Neural-network predictions for possibly hypothetical materials:

## Fr5AlZnF10 (R3)
ML-r²SCAN results
CBM effective mass: 0.42 mₑ

## AgCuF4 (P21/c, #14)
ML-r²SCAN results
CBM effective mass: 2.9 mₑ